Machine-learning estimates, not calculations

| crystal | theory | remark | work of separation per unit area [J/m^2] |
|---|---|---|---|
| cubic Laves phase PrPt2(100)/tetragonal titanium aluminide (001) interface | ML-predicted r2SCAN+rVV10 | - | 4.28 |
| Pm-3m FeCo(110) on Ibam Ba2ZnSb2(010) | ML-predicted r2SCAN+rVV10 | this method failed a lab check: work of separation | 1.45 |
| R3m NiS(11-20) on P-6m2 TaN(10-11) | ML-predicted r2SCAN+rVV10 | - | 3.36 |
| Fd-3m LaRu2(110) on P4/mmm PdHg(110) | ML-predicted r2SCAN+rVV10 | - | 2.56 |